Surrogate-model predictions

{"formula": "sinoite (Si2N2O)", "case": "nearest-neighbor pair of interstitial Cu and an extra, interstitial C atom", "xc": "surrogate HSE06", "reaction energy gain for C_i(+2) + Cu_i(+1) → C_i–Cu_i(+3) [eV]": -1.22}
{"formula": "alpha-quartz GeO2", "case": "1NN complex of a single Ge vacancy with a single S atom replacing O", "xc": "ML-estimated HSE06", "stabilization energy of the pair in S_O(+1) + v_Ge(0) → S_O–v_Ge(+1) [eV]": 6.05}
{"formula": "baddeleyite-type HfO2", "case": "substitutional phosphorus on the hafnium sublattice beside aluminum at a hafnium site", "xc": "ML-HSE06", "remark": "shallow levels aren't counted", "ε(+2/+1) referenced to the valence band edge [eV]": 0.45}
{"formula": "W", "sg": "Im-3m", "case": "La_W + V_W complex, bcc", "xc": "ML-r2SCAN", "energy barrier for diffusion (excluding formation) [eV]": 2.27}
{"formula": "La2O3", "sg": "P-3m1", "case": "Pd_int [+4], hexagonal", "xc": "ML-HSE06", "kinetic barrier to long-range diffusion [eV]": 1.56}
{"formula": "cubic CeO2", "case": "Be_Ce-W_Ce pair", "xc": "estimated HSE06", "remark": "shallow levels aren't counted", "+2/0 level relative to the VBM [eV]": 1.1}
{"formula": "hafnon, HfSiO4", "case": "substitutional Zn on the Hf site as a nearest neighbour of the C-on-Hf substitution", "xc": "ML-HSE06", "binding energy with the Fermi level at the valence band's top [eV]": 0.56}
{"formula": "zinc-blende InP", "case": "single Si atom replacing In in the first coordination shell of W at a site normally held by In", "xc": "estimated HSE06", "remark": "shallow levels aren't counted", "transition level above valence band (+4/+3) [eV]": 0.04}
{"formula": "diamond-cubic Ge", "sg": "Fd-3m", "case": "O substituting for Ge next to a K interstitial", "xc": "ML-estimated HSE06", "binding energy associated with O_Ge(-2) + K_i(+1) → O_Ge–K_i(-1) [eV]": 1.48}
{"formula": "α-quartz SiO2", "case": "Ga_O-H_i pair", "xc": "surrogate HSE06", "binding energy of the complex formed via Ga_O(+3) + H_i(+1) → Ga_O–H_i(+4) [eV]": -1.25}
{"formula": "MgO", "sg": "Fm-3m", "case": "Be on Mg's site next to Sc on Mg's site", "xc": "ML-predicted HSE06", "complex binding energy, Be_Mg(0) + Sc_Mg(+1) → Be_Mg–Sc_Mg(+1) [eV]": 0.21}
{"formula": "α-GaN", "case": "nearest-neighbor pair of a Zr atom occupying a Ga site and Hf on the Ga site", "xc": "ML-predicted HSE06", "E_B (neutral) [eV]": -0.19}